Estimates, from a fitted model

compound | ML-estimated band gap [electronvolts]
Ni₆Cl₂O₅ = 3.11
SbSeCl₀.₇₅Br₀.₂₅ = 1.88
I4̄2d Ge₀.₉₆V₀.₀₄O₂ = 3.87
Pb₀.₉₉SeTi₀.₀₁ = 0.23
P3̄m1 As₀.₈Sb₁.₂S = 0.86
ZnAl₀.₄₇In₁.₅₃O₄ = 3.44
Cu₁.₂Cd₁.₈O₄ = 1.28
MgAs₀.₁₅P₀.₈₅SeS₂ = 2.76
InCuGeS₄ = 2.22
Rb₀.₃Cs₀.₇CuZrS₃ = 1.44
Cu₄Ba(GeSe₃)₂ = 1.38
Ga₂SnPbS₆ = 2.08
Ba₃SiBi₂Se₈ = 1.16
ScTa₁.₉₆Sb₀.₀₄NO₅ = 2.63
Ca₆SeS₅ = 4.22
P4/ncc W₀.₉₈Mo₀.₀₂O₃ = 2.70
Pr₃W₀.₈₅Mo₀.₁₅O₆Cl₃ = 3.33
TbAsS4 = 2.34
Mn0.04TePb0.96 = 0.35
Fe₂As₃H₃O₉ = 2.67
In2V0.3BP2.7O12 = 3.98
CdMg2Te3 = 2.67
K₂Mo₂Se₀.₅S₁.₅O₁₁ = 2.98
Cu₆PO₅Cl = 2.59
CaFeAsO = 0.35
P6₃mc Al₀.₁Ga₀.₉N = 3.57
R3̄m RbTmSe₂ = 3.20
P-1 VP3H8O7 = 3.07
HfS₀.₇₃Se₁.₂₇ = 1.43
P6₃/mmc K₀.₁₂Na₂.₈₈P = 1.41
Bi₂Te₂Se₀.₉₅S₀.₀₅ = 0.27
PbTe0.88Se0.12 = 0.25